Machine-learning estimates for materials that may not exist:

Compound & Symmetry & Theory & Estimated E$_{gap}$ [eV] \\
\hline
tetragonal W$_{4}$NiGa$_{5}$ & P4/mmm, no. 123 & ML-r²SCAN & 0.00 \\
Na₄Li₄Te₂SeSO₈ & P2₁3 & ML-r²SCAN & 3.15 \\
triclinic C$_{24}$H$_{24}$Cl$_{6}$Mn$_{2}$N$_{4}$O$_{8}$ & P-1, no. 2 & ML-r2SCAN+rVV10 & 1.38 \\
C5H6O2N2 & Ibam & ML-r2SCAN+rVV10 & 3.44 \\
tetragonal Y$_{3}$Rh$_{2}$Cu & P4/mmm, no. 123 & ML-r²SCAN & 0.00 \\
triclinic Ba$_{2}$MnRh$_{3}$O$_{8}$ & P-1, no. 2 & ML-r²SCAN & 0.62 \\
orthorhombic Rh$_{2}$AuSn$_{2}$ & Immm, no. 71 & ML-r²SCAN & 0.00 \\
NiPtSeO6 & P42nm & ML-r2SCAN+U & 0.70 \\
monoclinic VCr$_{5}$Rh$_{4}$ & C2/m, no. 12 & ML-r²SCAN & 0.00 \\
monoclinic Ra$_{3}$Mg$_{2}$Sb$_{4}$ & C2/m, no. 12 & ML-GGA-PBEsol & 0.00 \\
tetragonal SrCaMo$_{2}$O$_{8}$ & I-4m2, no. 119 & ML-r²SCAN & 4.22 \\
C9H14S4O3 & Pc & ML-r2SCAN+rVV10 & 3.37 \\